In0.375Al0.0625Ga0.5625P/In0.5Al0.3125Ga0.1875P, strained to GaAs (001) by ML-HSE06 + spin-orbit coupling (remark: this method failed a lab check) → E_v(In0.375Al0.0625Ga0.5625P) - E_v(In0.5Al0.3125Ga0.1875P) 0.17 eV
ZnO/MgZnO (Mg content 25%), strained to GaN (10−10) by ML-HSE06 + spin-orbit coupling (remark: this method failed a lab check) → E_v(ZnO) - E_v(Mg0.25Zn0.75O) 0.22 eV
Hg0.5Cd0.3125Mg0.1875Se/InAs0.5625P0.1875Sb0.25 on GaSb(110) by ML-HSE06 + spin-orbit coupling (remark: this method failed a lab check) → E_v(Hg0.5Cd0.3125Mg0.1875Se) - E_v(InAs0.5625P0.1875Sb0.25) -0.78 eV
AlN/MgZnO (Mg content 12.5%), strained to AlN (0001) by ML-HSE06 + spin-orbit coupling (remark: this method failed a lab check) → E_v(AlN) - E_v(Mg0.125Zn0.875O) -0.79 eV
In0.375Ga0.625As0.4375Sb0.5625/InGaP (In content 81.25%), strained to In0.5Al0.5As (001) by ML-HSE06 + spin-orbit coupling (remark: this method failed a lab check) → E_v(In0.375Ga0.625As0.4375Sb0.5625) - E_v(In0.8125Ga0.1875P) 0.99 eV
SiSn (Sn content 12.5%)/SiGe (Ge content 31.25%), strained to Si (001) by ML-HSE06 + spin-orbit coupling (remark: this method failed a lab check) → E_v(Si0.875Sn0.125) - E_v(Si0.6875Ge0.3125) 0.18 eV
AlGaAs (Al content 18.75%)/GaAs, strained to InP (001) by ML-HSE06 + spin-orbit coupling (remark: this method failed a lab check) → E_v(Al0.1875Ga0.8125As) - E_v(GaAs) -0.11 eV
Hg0.625Mg0.375S0.8125Se0.1875/InP, strained to GaSb (001) by ML-HSE06 + spin-orbit coupling (remark: this method failed a lab check) → E_v(Hg0.625Mg0.375S0.8125Se0.1875) - E_v(InP) -0.49 eV
In0.1875Al0.8125P/Al0.5Ga0.5P on AlAs(110) by ML-HSE06 + spin-orbit coupling (remark: this method failed a lab check) → E_v(In0.1875Al0.8125P) - E_v(Al0.5Ga0.5P) -0.23 eV
In0.125Al0.0625Ga0.8125As/Al0.5625Ga0.4375As0.4375Sb0.5625, strained to InP (001) by ML-HSE06 + spin-orbit coupling (remark: this method failed a lab check) → E_v(In0.125Al0.0625Ga0.8125As) - E_v(Al0.5625Ga0.4375As0.4375Sb0.5625) -0.11 eV
InAlN (In content 18.75%)/AlGaN (Al content 68.75%), strained to AlN (0001) by ML-HSE06 + spin-orbit coupling (remark: this method failed a lab check) → E_v(In0.1875Al0.8125N) - E_v(Al0.6875Ga0.3125N) 0.31 eV
InGaSb (In content 93.75%)/InSb, strained to InP0.1875Sb0.8125 (001) by ML-HSE06 + spin-orbit coupling (remark: this method failed a lab check) → E_v(In0.9375Ga0.0625Sb) - E_v(InSb) -0.02 eV
Zn0.25Cd0.75S0.5Te0.5/AlSb, strained to InP (001) by ML-HSE06 + spin-orbit coupling (remark: this method failed a lab check) → E_v(Zn0.25Cd0.75S0.5Te0.5) - E_v(AlSb) -0.93 eV
AlSb/InAlN (In content 6.25%), strained to AlN (0001) by ML-HSE06 + spin-orbit coupling (remark: this method failed a lab check) → E_v(AlSb) - E_v(In0.0625Al0.9375N) 2.42 eV
InAs/In0.875Ga0.125As0.3125P0.6875, strained to InP (110) by ML-HSE06 + spin-orbit coupling (remark: this method failed a lab check) → E_v(InAs) - E_v(In0.875Ga0.125As0.3125P0.6875) 0.46 eV
InAlAs (In content 43.75%)/In0.6875Al0.0625Ga0.25As, strained to GaSb (001) by ML-HSE06 + spin-orbit coupling (remark: this method failed a lab check) → E_v(In0.4375Al0.5625As) - E_v(In0.6875Al0.0625Ga0.25As) -0.18 eV
InAlAs (In content 31.25%)/AlGaAs (Al content 75%), strained to In0.4375Ga0.5625As (001) by ML-HSE06 + spin-orbit coupling (remark: this method failed a lab check) → E_v(In0.3125Al0.6875As) - E_v(Al0.75Ga0.25As) -0.06 eV
ZnSeTe (Te content 12.5%)/AlAs, strained to Ge (110) by ML-HSE06 + spin-orbit coupling (remark: this method failed a lab check) → E_v(ZnSe0.875Te0.125) - E_v(AlAs) -0.24 eV
GaAsSb (Sb content 56.25%)/InAs, strained to In0.82Al0.18As (001) by ML-HSE06 + spin-orbit coupling (remark: this method failed a lab check) → E_v(GaAs0.4375Sb0.5625) - E_v(InAs) 0.39 eV
GaAsSb (Sb content 81.25%)/AlAs, strained to GaAs0.75P0.25 (001) by ML-HSE06 + spin-orbit coupling (remark: this method failed a lab check) → E_v(GaAs0.1875Sb0.8125) - E_v(AlAs) 1.63 eV
GaAsP (P content 87.5%)/GaAsSb (Sb content 6.25%), strained to GaAs (001) by ML-HSE06 + spin-orbit coupling (remark: this method failed a lab check) → E_v(GaAs0.125P0.875) - E_v(GaAs0.9375Sb0.0625) -0.35 eV
GaAs/In0.5Ga0.5As0.3125P0.6875 on GaAs(001) by ML-HSE06 + spin-orbit coupling (remark: this method failed a lab check) → E_v(GaAs) - E_v(In0.5Ga0.5As0.3125P0.6875) 0.23 eV
AlGaAs (Al content 31.25%)/GaAsSb (Sb content 18.75%), strained to GaAs (001) by ML-HSE06 + spin-orbit coupling (remark: this method failed a lab check) → E_v(Al0.3125Ga0.6875As) - E_v(GaAs0.8125Sb0.1875) -0.48 eV
ZnTe/AlAsSb (Sb content 75%), strained to In0.625Al0.375As (001) by ML-HSE06 + spin-orbit coupling (remark: this method failed a lab check) → E_v(ZnTe) - E_v(AlAs0.25Sb0.75) -0.22 eV
Si0.75Ge0.15625Sn0.09375/AlAsSb (Sb content 6.25%), strained to Si0.5Ge0.5 (001) by ML-HSE06 + spin-orbit coupling (remark: this method failed a lab check) → E_v(Si0.75Ge0.15625Sn0.09375) - E_v(AlAs0.9375Sb0.0625) 0.44 eV
Si0.625Ge0.3125Sn0.0625/Al0.5625Ga0.4375As0.9375P0.0625, strained to InP (110) by ML-HSE06 + spin-orbit coupling (remark: this method failed a lab check) → E_v(Si0.625Ge0.3125Sn0.0625) - E_v(Al0.5625Ga0.4375As0.9375P0.0625) 0.49 eV
Al0.0625Ga0.9375As0.8125Sb0.1875/In0.8125Ga0.1875As0.1875P0.8125, strained to InP (001) by ML-HSE06 + spin-orbit coupling (remark: this method failed a lab check) → E_v(Al0.0625Ga0.9375As0.8125Sb0.1875) - E_v(In0.8125Ga0.1875As0.1875P0.8125) 0.55 eV
Al0.5Ga0.5Sb/InP on GaSb(001) by ML-HSE06 + spin-orbit coupling (remark: this method failed a lab check) → E_v(Al0.5Ga0.5Sb) - E_v(InP) 0.61 eV
GaAs/GaAsP (P content 56.25%), strained to In0.3125Al0.6875P (110) by ML-HSE06 + spin-orbit coupling (remark: this method failed a lab check) → E_v(GaAs) - E_v(GaAs0.4375P0.5625) 0.30 eV
InGaAs (In content 37.5%)/InAlAs (In content 6.25%), strained to InAs (001) by ML-HSE06 + spin-orbit coupling (remark: this method failed a lab check) → E_v(In0.375Ga0.625As) - E_v(In0.0625Al0.9375As) 0.38 eV
ZnMgSe (Zn content 25%)/Zn0.625Cd0.375Se0.375Te0.625, strained to ZnTe (001) by ML-HSE06 + spin-orbit coupling (remark: this method failed a lab check) → E_v(Zn0.25Mg0.75Se) - E_v(Zn0.625Cd0.375Se0.375Te0.625) -1.13 eV
AlGaP (Al content 75%)/In0.25Ga0.75As0.8125P0.1875, strained to GaAs (001) by ML-HSE06 + spin-orbit coupling (remark: this method failed a lab check) → E_v(Al0.75Ga0.25P) - E_v(In0.25Ga0.75As0.8125P0.1875) -0.75 eV